Estimates, from a fitted model

Columns: ML-estimated elastic constant c44 [GPa]; ML-estimated enthalpy of formation [eV/atom]; ML-estimated linear thermal expansion coefficient [×10⁻⁶ K⁻¹]; ML-estimated thermal conductivity λ [W/(cm K)]
Hf0.8Ti0.2Ni1.009Sn, 74 -0.66 10.0 0.059
Cr4N (Pm-3m), 100 -0.21 8.9 0.123
Zr(MoS4)2, 20.1 -0.79 12.9 0.0216
Mo3Sb6.17Te0.83, 70 -0.15 10.9 0.0363
SiCd2, 33.2 0.02 16.2 0.074
VOs2, 149 -0.11 7.0 0.228
Al0.76In0.04Co6.32W0.88, 154 -0.09 10.9 0.190
VWF, 80 -1.10 8.6 0.124
O0.6Se0.4, 11.1 -0.78 30.1 0.0285
Al0.85Ga0.15, 26.2 -0.03 21.2 1.46
EuMn6Br6, 14.0 -1.01 22.7 0.0098
NiPRu, 75 -0.55 10.7 0.130
HgCl0.8Br0.2, 8.8 -0.65 60.9 0.00448
F2, 1.66 -0.22 44.1 0.0233
ZrSi0.4B1.6, 195 -0.98 6.9 0.477
CuCl0.95Br0.05, 13.7 -0.70 12.9 0.0064
CrGe2, 82 -0.04 17.8 0.0387
GdFe6Sn6, 51 -0.17 14.1 0.079
RuAu2, 70 0.22 11.6 0.423
LiFeTeCl8, 8.3 -1.04 25.6 0.0086
Cr1.62Y0.38O3, 116 -2.69 7.9 0.0484
TiSi3C4, 90 -0.37 3.3 0.72
silver hydride, 23.1 0.19 25.3 0.0347
aluminum monosulfide, 10.4 -1.22 12.0 0.116
Zr3Tl, 56 -0.26 9.5 0.128
PbMg0.1Nb0.9O3, 51 -2.29 6.9 0.0129
Ca1.2Yb0.8Sb, 28.2 -1.04 17.4 0.0154
Gd3YHf3TiO14, 94 -3.75 8.1 0.0134
La2Mo (P63/mmc), 15.3 0.07 9.5 0.0420
Dy3Mn2, 22.9 -0.08 14.5 0.0177
Cu0.98Au0.02, 75 -0.01 16.3 3.35
Mo5SnB2, 140 -0.26 7.7 0.198